compound	symmetry	theory	remark	result
TaNb6Al	I4/mmm	ML-DFT (r2SCAN)	-	predicted band gap 0.00 eV
Ir(001) on La2SiO5(−101)	-	ML-r2SCAN+rVV10	this method failed a lab check	work of separation 1.43 J/m²